Estimated by a model fitted to DFT

Crystal & Theory & Remark & W$_{sep}$ [J/m2] \\
\hline
P$\bar{3}$1c Ti$_3$O(0001) covered by Fm$\bar{3}$m Au(111) & surrogate r²SCAN+rVV10 & - & 4.74 \\
I-42d CuAlSe2(110) on F-43m ZnS(110) & surrogate r²SCAN+rVV10 & - & 1.27 \\
P6/mmm LaCu$_2$(10$\bar{1}$0) covered by Pm$\bar{3}$m Sc$_3$InN(110) & surrogate r²SCAN+rVV10 & - & 2.47 \\
Pm-3m NdCd(110) on Pnnm RuSb2(110) & surrogate r²SCAN+rVV10 & this method failed a lab check: work of separation & 1.87 \\
P4/mmm BaNb$_4$O$_6$(001) covered by Pm$\bar{3}$m NbO(100) & surrogate r²SCAN+rVV10 & - & 3.94 \\
Fd$\bar{3}$m LaRh$_2$(110) covered by Cmcm ZrGe$_2$(010) & surrogate r²SCAN+rVV10 & - & 3.5 \\
I4/mmm Hf$_3$Te$_2$(001) covered by I4/mcm Ta$_5$Si$_3$(110) & surrogate r²SCAN+rVV10 & - & 1.5 \\
Pn$\bar{3}$m Cu$_2$O(111) covered by Fm$\bar{3}$m Co(110) & surrogate r²SCAN+rVV10 & this method failed a lab check: work of separation & 2.46 \\
Pm$\bar{3}$m KZnF$_3$(110) covered by Pnma Cr$_3$C$_2$(101) & surrogate r²SCAN+rVV10 & this method failed a lab check: work of separation & 0.9 \\
Fm$\bar{3}$m TiN(100) covered by P6$_3$/mmc AuSn(10$\bar{1}$0) & surrogate r²SCAN+rVV10 & - & 0.92 \\
Ta(110) coating on Pt-terminated PtCoO$_2$(0001) & surrogate r²SCAN+rVV10 & this method has passed no lab check, and failed one on pairs that react & 7.09 \\
Immm Na$_2$PtO$_2$(001) covered by Fm$\bar{3}$m LiI(100) & surrogate r²SCAN+rVV10 & - & 0.38 \\
P6$_3$/mmc K$_3$As(0001) covered by P6$_3$/mmc V$_2$AlC(0001) & surrogate r²SCAN+rVV10 & this method failed a lab check: work of separation & 0.94 \\
Fm$\bar{3}$m SnTe(100) covered by Pnma Cr$_3$C$_2$(001) & surrogate r²SCAN+rVV10 & this method failed a lab check: work of separation & 2.21 \\
P3$_1$21 GaPO$_4$(10$\bar{1}$2) covered by Fm$\bar{3}$m Pt(111) & surrogate r²SCAN+rVV10 & this method failed a lab check: work of separation & 1.49 \\
Cmc21 BaMgF4(010) on I-42d ZnSnP2(110) & surrogate r²SCAN+rVV10 & - & 0.58 \\
P6$_3$/mmc MoTe$_2$(0001) covered by P$\bar{3}$1c Ti$_3$O(0001) & surrogate r²SCAN+rVV10 & this method failed a lab check: work of separation & 1.88 \\
Ca(111) on Y2Si2O7(110) (thortveitite structure) & surrogate r²SCAN+rVV10 & this method failed a lab check: a work of adhesion's change between two substrates & 1.16 \\
P4/mbm Nb3Si2(100) on Pmmn Cu3Sn(001) & surrogate r²SCAN+rVV10 & - & 2.99 \\
I4$_1$/a SrWO$_4$(001) covered by I$\bar{4}$ Zr$_3$Te(100) & surrogate r²SCAN+rVV10 & this method failed a lab check: work of separation & 1.59 \\
F$\bar{4}$3m LiZnP(110) covered by Fm$\bar{3}$m Ag(110) & surrogate r²SCAN+rVV10 & this method failed a lab check: work of separation & 1.4 \\
P4/nmm WO$_3$(001) covered by R$\bar{3}$m Bi$_2$Te$_3$(0001) & surrogate r²SCAN+rVV10 & - & 0.24 \\
Au(111) on CaTiO3(001) (orthorhombic perovskite structure) & surrogate r²SCAN+rVV10 & this method failed a lab check: a work of adhesion's change between two substrates & 0.71 \\
Bi2Ir2O7(100) (Fd-3m)/BaSnF6(01-12) (R-3) & surrogate r²SCAN+rVV10 & this method failed a lab check: work of separation & 0.51 \\
Pm$\bar{3}$m ZrRu(110) covered by Fm$\bar{3}$m Pt(100) & surrogate r²SCAN+rVV10 & - & 5.6 \\
F$\bar{4}$3m ZnS(110) covered by P$\bar{4}$3m Cu$_3$TaS$_4$(110) & surrogate r²SCAN+rVV10 & - & 0.81 \\
Im$\bar{3}$m Nb(100) covered by P6/mmm ScB$_2$(0001) & surrogate r²SCAN+rVV10 & - & 6.51 \\
P6/mmm HfB$_2$(0001) covered by Pnma IrSi(101) & surrogate r²SCAN+rVV10 & - & 5.18 \\
Pmmn RuB2(110) on Fm-3m Ca(110) & surrogate r²SCAN+rVV10 & - & 2.8 \\
P6$_3$mc AlN(11$\bar{2}$0) covered by Cmce CoGe$_2$(110) & surrogate r²SCAN+rVV10 & this method failed a lab check: work of separation & 1.69 \\
Fd$\bar{3}$m ZnGa$_2$O$_4$(100) covered by F$\bar{4}$3m AlSb(100) & surrogate r²SCAN+rVV10 & - & 2.45 \\
I4/mcm Fe$_2$B(101) covered by Fm$\bar{3}$m Cu(100) & surrogate r²SCAN+rVV10 & - & 3.37 \\